Rough figures, taken from calculations and perturbed at random.

For the transition level below conduction band (0/-1) of a vacancy of Be next to a vacancy of O in wurtzite BeO (P63mc), approximate HSE06 yields about 4.3 eV.
Approximate HSE06 transition level below conduction band (+1/-1) for C on O's site next to Ca on Zr's site in monoclinic ZrO2 (P21/c) (remark: the host may rearrange around C_O–Ca_Zr(+1)): about 1.11 eV.
For a complex of a gallium interstitial and an indium atom occupying a gallium lattice site in gallium nitride, we find the approximate HSE06 transition level below conduction band (+3/+1) to be 1.19 eV.
Here the transition level below conduction band (0/-1) for a complex of a manganese atom occupying a gallium lattice site and a carbon atom occupying a nitrogen lattice site in gallium nitride is given by approximate HSE06 as about 2.0 eV.
